Note: every value here is a machine-learned estimate of the named method's result; none was calculated or measured. Some random noise has been added.

If you need the incremental interstitial binding energy for the vacancy-centred Sb2V cluster in germanium with one H atom in an interstitial position attached (remark: all defects neutral), surrogate HSE06 gives 2.2 eV.
In the surrogate HSE06 description of the nearest-neighbour pair of a single vacancy and Na substituting for Si in silicon, the neutral-state binding energy is about 3.0 eV.
Method: surrogate HSE06; property: overall binding energy; structure: the dopant-decorated vacancy PIn3V in Ge (remark: all defects neutral); value: 4.47 eV.
Estimated defect-pair binding energy for the Nb-on-Ge substitution and the Nb interstitial on neighbouring sites in germanium (remark: all defects neutral) (surrogate HSE06): 1.82 eV.
Based on surrogate HSE06, the total association energy (energy released when the vacancy and all dopants come together, all species neutral) for a monovacancy with one S and one Al substituted in its first shell in silicon is estimated at 4.15 eV.
This section concerns a pair of adjacent defects in Si comprising the Li_i defect and the Hf-on-Si substitution, whose binding energy (energy released when two neutral defects form a neutral pair) in surrogate HSE06 is 0.44 eV.
What does surrogate HSE06 give for the defect-pair binding energy of one Bi atom in place of a host Ge atom immediately neighbouring the Sn-on-Ge substitution in Ge (Fd-3m) (remark: all defects neutral)? about 0.2 eV.
Using surrogate HSE06, we find that the overall binding energy for a cluster of three As and one Zn substituted next to a vacancy in germanium (remark: all defects neutral) is 6.1 eV.
The sequential binding energy (energy with which the preformed neutral cluster holds one further neutral interstitial) for the vacancy-centred SV cluster in silicon with the Mn_i defect attached, according to surrogate HSE06, is 3.5 eV.
Entry for the B_Si substitutional defect with the W-on-Ge substitution as its nearest neighbour in SiGe (F-43m): surrogate HSE06 pairing energy (isolated neutral defects minus neutral pair, positive if bound) = about 0.69 eV.
In surrogate HSE06, the pairing energy (isolated neutral defects minus neutral pair, positive if bound) associated with the Na_Ge substitutional defect paired with one Ru atom in an interstitial position at nearest-neighbour distance in SiGe (F-43m) is 2.5 eV.
With surrogate HSE06, the pair binding energy (neutral charge states, negative if unbound) for the nearest-neighbour pair of Bi on the Ge sublattice and Cr at an interstitial site in SiGe (F-43m) is 0.18 eV.
Using surrogate HSE06, we find that the pairwise binding energy for a single C atom replacing Si with the Na_Si substitutional defect as its nearest neighbour in SiGe (remark: all defects neutral) is 0.5 eV.
Here the interstitial trapping energy for a vacancy whose nearest neighbours include one Zn in Si with an extra Mn atom between lattice sites attached (remark: all defects neutral) is given by surrogate HSE06 as about 2.78 eV.
For a single Ru interstitial attached to a vacant site bordered by one As in substitutional positions in Ge (Fd-3m), the trap binding energy (last interstitial only, all species neutral, positive if trapped) at the surrogate HSE06 level of theory is 3.5 eV.
According to surrogate HSE06, the neutral-interstitial binding energy for the defect in Ge (Fd-3m) made by adding a single Ag interstitial to a cluster of two As substituted next to a vacancy equals 3.10 eV.
For one Co atom in an interstitial position attached to a vacancy with four Sn on neighbouring lattice sites in germanium, the surrogate HSE06 interstitial trapping energy (energy before capture minus energy after, neutral charge states throughout) is 2.10 eV.
Based on surrogate HSE06, the total binding energy (neutral cluster relative to all its separate neutral parts, positive if bound) for the vacancy-dopant cluster S3SbV in germanium is estimated at 8.16 eV.
